Estimates only: a machine-learned model predicted what each named method would give, and no value below is a calculation or measurement. Some random noise has been added.

Turning to the Bi-Zn pair (Bi_F–Zn_i) in calcium fluoride (#225), the surrogate DFT-HSE06 association energy (energy released on pairing) for neutral pair from neutral constituents amounts to about 3.38 eV.
For the association energy (> 0 is attractive) for neutral pair from neutral constituents of the complex formed by an interstitial silver atom and carbon substituting for zirconium in zircon-type ZrSiO4, surrogate DFT-HSE06 yields about 3.6 eV.
The predicted binding energy (isolated defects minus complex) for neutral pair from neutral constituents for a Pt–B defect pair ($\mathrm{Pt_{i}}$–$\mathrm{B_{i}}$) in CuAu-I ordered In$_{0.5}$Ga$_{0.5}$As (long-range-ordered alloy), using surrogate DFT-HSE06, is about 1.4 eV.
Density functional theory with surrogate DFT-HSE06 puts the binding energy (positive if they attract) (between neutral defects) for a nearest-neighbor F_i–Au_Si pair in zircon-type hafnium silicate at about 2.0 eV.
In this work, the complex binding energy (neutral pair from neutral constituents, positive = bound) for the Li–Sr complex (Li_Cd–Sr_Cd) in zincblende cadmium(II) telluride at the surrogate DFT-HSE06 level is 0.6 eV.
Density functional theory with surrogate DFT-HSE06 puts the E_bind for neutral defects (positive means attraction) for Sc on Cu's site next to interstitial Pd in Cu2O (Pn-3m) at about 1.2 eV.
Estimated complex binding energy for neutral pair from neutral constituents (energy released on pairing) for a defect pair of interstitial Cl and interstitial Pd in anatase titanium dioxide (I4$_1$/amd, tetragonal) (surrogate DFT-HSE06): 2.73 eV.
Method: surrogate DFT-HSE06; property: E_b (neutral defects, energy cost of separating the pair); structure: the P_Hf-P_O associate in m-HfO₂; value: 5.0 eV.
